# Learned estimates of DFT results (not calculations)

## SiO2–Y2O3 glass (93 mol% SiO2, 7 mol% Y2O3)
ML-r²SCAN results
remark: a learned potential made the glass
E_form: -3.01 eV per atom

## Ga0.67Al0.33O1.25N0.17 glass
ML-r²SCAN results
remark: a learned potential made the glass
E_form: -2.32 eV per atom

## amorphous Al63Si20Sc17 oxide
ML-r²SCAN results
remark: a learned potential made the glass
E_form: -3.18 eV per atom

## Ga2O3–MgO glass (56.2 mol% Ga2O3, 43.8 mol% MgO)
ML-r²SCAN results
remark: a learned potential made the glass
E_form: -2.38 eV per atom

## Al2O3–SiO2–Y2O3 glass (39.6 mol% Al2O3, 50.7 mol% SiO2, 9.7 mol% Y2O3)
ML-r²SCAN results
remark: a learned potential made the glass
E_form: -3.14 eV per atom

## amorphous Se50S50
ML-r2SCAN+D3 results
remark: a learned potential made the glass
E_form: 0.05 eV per atom

## Ge16Sb16Te56Se12 glass (at.%)
ML-r2SCAN+D3 results
remark: a learned potential made the glass
E_form: 0.00 eV per atom

## Si0.57Zn0.43O1.01N0.37 glass
ML-r²SCAN results
remark: a learned potential made the glass
E_form: -2.06 eV per atom

## amorphous Sb14As14Ge28Se44
ML-r2SCAN+D3 results
remark: a learned potential made the glass
E_form: -0.08 eV per atom

## La2O3–SiO2 glass (68.1 mol% La2O3, 31.9 mol% SiO2)
ML-r²SCAN results
remark: a learned potential made the glass
E_form: -3.47 eV per atom

## Al2O3–Y2O3–SiO2 glass (51.3 mol% Al2O3, 25.7 mol% Y2O3, 23 mol% SiO2)
ML-r²SCAN results
remark: a learned potential made the glass
E_form: -3.31 eV per atom

## amorphous Se81Sr19 oxynitride with 19% N
ML-r²SCAN results
remark: a learned potential made the glass
E_form: -1.54 eV per atom

## SiO2–Al2O3–Ta2O5 glass (64.9 mol% SiO2, 18.2 mol% Al2O3, 16.9 mol% Ta2O5)
ML-r²SCAN results
remark: a learned potential made the glass
E_form: -2.95 eV per atom

## amorphous Si54Ta37Al9 oxynitride with 17% N
ML-r²SCAN results
remark: a learned potential made the glass
E_form: -2.55 eV per atom

## amorphous Si45La30Sr25 oxide
ML-r²SCAN results
remark: a learned potential made the glass
E_form: -3.32 eV per atom

## amorphous Y55Ta37Si8 oxide
ML-r²SCAN results
remark: a learned potential made the glass
E_form: -3.36 eV per atom